Calculated results with some random noise added

CuAu-I ordered As$_{2}$GaIn (space group #115), (Si$_\text{In}$–Si$_\text{Ga}$) defect complex, alloy with ordered site occupancy by approximate hybrid DFT (HSE06) (remark: Si_Ga–Si_In(+2) can rearrange into a lower defect) → E$_{b}$ (energy released on pairing) for Fermi energy at mid-gap -0.6 eV
HfO$_{4}$Zr (space group #7), (Y$_\text{Hf}$–Ta$_\text{Hf}$) defect complex, alloy with ordered site occupancy by approximate hybrid DFT (HSE06) → E$_{b}$ (energy released on pairing) for Ta$_\text{Hf}^{0}$ + Y$_\text{Hf}^{-}$ ⇌ (Ta$_\text{Hf}$–Y$_\text{Hf}$)$^{-}$ -0.12 eV